Rough figures, taken from calculations and perturbed at random

polar orthorhombic HfO2, F occupying one O site and C occupying one O site on neighbouring sites
functional: approximate HSE06
remark: the host may rearrange around C_O–F_O(+5); C_O–F_O(+5) may not be converged
location of ε(+5/+4) above the valence band edge: 2.19 eV

Si2N2O (Cmc21), C_N-C_N pair
functional: approximate HSE06
thermodynamic charge transition level (+2/0) from the valence band: 0.51 eV

Cu2O (Pn-3m), vacant copper site paired with a missing copper atom
functional: approximate HSE06
remark: the host may rearrange around v_Cu–v_Cu(-1)
transition level above valence band (-1/-2): 1.13 eV

bixbyite In2O3, interstitial O
functional: approximate HSE06
ε(+2/+1) referenced to the valence band edge: 0.92 eV

ZrSiO4 (I41/amd), P atom occupying a Si site next to the Zr vacancy
functional: approximate HSE06
remark: the host may rearrange around P_Si–v_Zr(+1); P_Si–v_Zr can rearrange into a lower defect
transition level above valence band (+1/-1): 1.7 eV

α-Al2O3, germanium at an aluminum site
functional: approximate HSE06
transition level above valence band (+1/-1): 5.44 eV

β-Ga2O3, Mg_Ga substitution beside substitutional C on the O sublattice
functional: approximate HSE06
location of ε(-1/-2) above the valence band edge: 3.81 eV

zinc-blende ZnSe, Al at a Zn site next to a vacant Zn site
functional: approximate HSE06
remark: the host may rearrange around Al_Zn–v_Zn(+1)
+1/0 charge-state transition energy above the VBM: 0.14 eV

tetragonal SrTiO3, interstitial H and a single O vacancy on neighbouring sites
functional: approximate HSE06
remark: sensitive to the host's soft mode; the perfect host can distort, which the reference lacks; the atom fills the vacancy
+3/+1 ionization level above the VBM: 2.65 eV

Si-I, Se_Si substitution beside Pt replacing a Si atom
functional: approximate HSE06
E(+1/0) − E_VBM: 0.72 eV

zinc-blende GaSb, single Sb vacancy paired with a single H interstitial at nearest-neighbour distance
functional: approximate HSE06
remark: v_Sb–H_i(-1) can rearrange into a lower defect; v_Sb–H_i can rearrange into a lower defect
transition level for 0/-1 relative to the VBM: 0.68 eV

β-Si3N4, C on N's site
functional: approximate HSE06
location of ε(0/-1) above the valence band edge: 2.24 eV